A fitted model's guesses for real and hypothetical materials (not first-principles results)

[ML-HSE06] LaThBiTe (P4/nmm): estimated energy band gap = 0.00 eV
[ML-HSE06] Mn13Cr2Mo3IrW3 (Immm): estimated energy band gap = 0.00 eV
[ML-HSE06] K2Ba4Sr2Ti7O20Cl2 (Fmm2): estimated energy band gap = 3.58 eV
[ML-QSGW] Sr2In2O5 (Pnma): estimated energy band gap = 4.14 eV
[ML-HSE06] Ba3La2AgO2F10 (P21): estimated energy band gap = 2.34 eV
[ML-G0W0 with spin-orbit coupling] RbNa2Ag6P3Se12 (P21): estimated energy band gap = 2.02 eV
[ML-HSE06] Y2SO5 (C2/c): estimated energy band gap = 5.49 eV
[ML-HSEsol] Sr8ZrAgAs7Au7 (C2/c): estimated energy band gap = 0.00 eV
[ML-HSE06] Cs3KMg2F9 (P-3m1): estimated energy band gap = 0.00 eV
[ML-HSE06] Na5Cu5Ni2Pt3O20 (C2/m): estimated energy band gap = 0.12 eV
[ML-HSE06] C10H12Sb2O6WZn (C2/c): estimated energy band gap = 4.06 eV
[ML-HSE06] Be2AlO2N (Cmc2_1): estimated energy band gap = 6.99 eV
[ML-G0W0 with spin-orbit coupling] SrGe(VO4)2 (C2/m): estimated energy band gap = 5.53 eV
[ML-HSE06] Zr2OSe3 (Pnma): estimated energy band gap = 1.42 eV
[ML-HSE06] K3PaZr2Te6 (C2/m): estimated energy band gap = 0.00 eV
[ML-DD-r2SCANH with spin-orbit coupling] FrTh4Ga4Ag3Te16 (P1): estimated energy band gap = 1.41 eV
[ML-HSE06] Sc4ZrC2N3 (R-3m): estimated energy band gap = 0.00 eV
[ML-HSE06] SrMnSbO6 (P312): estimated energy band gap = 0.00 eV
[ML-HSE06] KVO3 (Pbcn): estimated energy band gap = 4.79 eV
[ML-G0W0 with spin-orbit coupling] Rb2AsSeS4 (Cc): estimated energy band gap = 3.18 eV
[ML-HSE06] IV(PO4)2 (P21): estimated energy band gap = 2.18 eV
[ML-GW (G0W0@r2SCAN)] Mg5SeS4 (R3m): estimated energy band gap = 4.61 eV
[ML-HSE06] AlNb3(PO4)6 (R3): estimated energy band gap = 4.63 eV
[ML-HSE06] NaNbO3 (I4_1): estimated energy band gap = 4.90 eV